These calculated values have been blurred a little, so none is exact

Calculations on a nearest-neighbor pair of interstitial H and a Mn_Ga substitution in wurtzite GaN (P63mc) with approximate HSE06 yield a position of the +2/+1 level above the VBM of 0.35 eV.
Calculations on the Ga_Si-Ni_i pair in diamond cubic Si (Fd-3m) with approximate HSE06 yield a binding energy of the -1 complex of 0 eV.
With approximate HSE06, we obtain for aluminum substituting for titanium paired with gallium substituting for titanium in rutile TiO2 (remark: sensitive to the host's soft mode) a complex binding energy for total charge -2 of 0.4 eV.
Calculations on the complex formed by arsenic substituting for silicon and vanadium substituting for silicon in 4H-silicon carbide with approximate HSE yield a binding energy Eb (positive = bound) for neutral defects of 1.36 eV.
Calculations on Si on Hf's site in monoclinic HfO2 with approximate HSE06 yield a thermodynamic charge transition level (0/-1) from the valence band of 4.87 eV.
With approximate HSE06, we obtain for the Hf_Al substitutional defect as a nearest neighbour of a single Mg atom replacing Al in wurtzite AlN (P63mc) a binding energy (positive if they attract) (Hf_Al(+1) + Mg_Al(0) → Hf_Al–Mg_Al(+1)) of 0.56 eV.
With approximate HSE06, we obtain for a complex of a Ga_Ge substitution and antimony substituting for germanium in diamond-cubic Ge a complex binding energy for total charge 0 of 0.12 eV.
Calculations on mobile interstitial C, q = +4 in α-Al2O3 with approximate r2SCAN (remark: r2SCAN's barrier changed by +0.65 eV from the smaller supercell to the larger, so it may not be converged in the cell's size) yield a diffusion barrier (in all three dimensions) of 4 eV.